## TlRh3S5 (thallium rhodium sulfide) (C2/m)
ML-DFT-HSE06 results
estimated band-gap energy: 1.05 eV

## MgZnO2 (magnesium zinc oxide) (I-42d), O vacancy
ML-DD-RSH-CAM results
remark: further charges may be stable
acceptor ionization energy (0/−1): 5.88 eV

## K9PWO10 (Fddd)
ML-DFT-r2SCAN results
estimated band-gap energy: 2.75 eV

## Bi (C2/m), dilute Sn impurity
ML-r2SCAN+rVV10 results
heat of solution with respect to the pure elemental solute: 0.20 eV

## CaCrO4(100)/LaInO3(100) interface
ML-r2SCAN+rVV10 results
remark: this method failed a lab check
work per unit area to separate the interface into two free surfaces: 1.12 J/m^2

## Ti-Co-Cu compound Ti4Co5Cu (P4/mmm), (111) surface
ML-DFT-PBEsol results
workfunction: 4.10 eV

## MnCd6Sn2S9 (manganese cadmium tin sulfide) (Cm)
ML-DFT-r2SCAN results
εs: 11.2

## In8As7P (F-43m), interstitial Li
ML-r2SCAN+rVV10 with HSE06 band edges results
remark: further charges may be stable
(+1/0) defect level above the top of the valence band: 0.55 eV

## GaAs1−xSbx (x = 0.375)/Al0.6875Ga0.3125As0.625Sb0.375, pseudomorphic on In0.125Al0.875As(001)
ML-HSE06 + SOC results
remark: this method failed a lab check
Ev(GaAs0.625Sb0.375) - Ev(Al0.6875Ga0.3125As0.625Sb0.375): 0.31 eV

## GaGeTe (R-3m), substitutional N on the Te site
ML-DFT-HSE06 results
remark: further charges may be stable
acceptor ionization energy (0/−1): 0.04 eV

## a-W–Sb–Se (39 at.% W, 23 at.% Sb and 38 at.% Se)
ML-r2SCAN+rVV10 results
remark: a learned potential made the glass
Young's modulus E: 59 GPa

## Ba7CaTe8 (R-3)
ML-r2SCAN+rVV10 results
remark: without LO-TO splitting
highest-frequency Γ mode without LO–TO splitting: 141 cm-1

## Zn2TeSe (I-42d)
ML-DFT-HSE06 results
high-frequency dielectric constant ε∞: 6.83

## HfMo2S8 (hafnium molybdenum sulfide) (P-31c)
ML-r2SCAN+rVV10 results
hole effective mass: 1.46 m₀

## In0.4375Al0.25Ga0.3125As0.4375Sb0.5625/InAs1−xPx (x = 0.1875), pseudomorphic on InAs(110)
ML-HSE06 + SOC results
remark: this method failed a lab check
Ev(In0.4375Al0.25Ga0.3125As0.4375Sb0.5625) - Ev(InAs0.8125P0.1875): 0.37 eV

## SnSe (tin selenide) (Pnma), substitutional F on the Se site
ML-DFT-HSE06 results
remark: further charges may be stable
(+1/0) defect level above the top of the valence band: 1.00 eV